Output of a DFT surrogate for possibly hypothetical materials.

With ML-r2SCAN, we obtain for ZrTi$_{2}$Nb$_{2}$Mo$_{2}$C$_{7}$ (space group P6$_{3}$/mmc, no. 194) a B$_{0}$ of 295 GPa. Calculations on C on In's site in MgZrIrIn (space group F-43m) with ML-r2SCAN with HSE06 band edges (remark: further charges may be stable) yield a trap level E$_{t}$ − E$_{v}$ (0/−1) of 0.10 eV. With an ML model of a dielectric-dependent hybrid with spin–orbit coupling, we obtain for KTaO$_{3}$/PbHf$_{x}$Ge$_{1-x}$O$_{3}$ (x = 0.5), pseudomorphic on PbZrO$_{3}$(001) (remark: this method failed a lab check) a ΔE$_{c}$ (PbHf$_{0.5}$Ge$_{0.5}$O$_{3}$ relative to KTaO$_{3}$) of 0.39 eV. Calculations on a neutral S vacancy in BiAsS3 (space group P21/m) (S-rich) with ML-r2SCAN+rVV10 yield an E$_{form}$ of 1.12 eV.